compound	method	remark	form. energy [eV atom⁻¹]
amorphous scandium tantalum oxynitride (Ta/(Sc+Ta) = 0.13, N/(N+O) = 0.14)	ML-r2SCAN	a learned potential made the glass	-3.07
amorphous Sc47As40Y13 oxide	ML-r2SCAN	a learned potential made the glass	-2.92